Machine-learning estimates for possibly hypothetical materials (not simulated directly)

Within ML-r2SCAN, orthorhombic Li4SrAl in #63 is found to have a 44 component of the elastic stiffness tensor in Voigt notation of 11.0 GPa. Within ML-r2SCAN, tetragonal Ca2Zn3InSn4 in #115 is found to have a 44 component of the elastic stiffness tensor in Voigt notation of 17.7 GPa. Sr2SmSn4Pd5Au8 in Pm was studied in ML-r2SCAN, where its 44 component of the elastic stiffness tensor in Voigt notation equals 26.2 GPa. Within ML-r2SCAN+rVV10, rhombohedral BaSrPtGe in #160 is found to have a 44 component of the elastic stiffness tensor in Voigt notation of 2.4 GPa.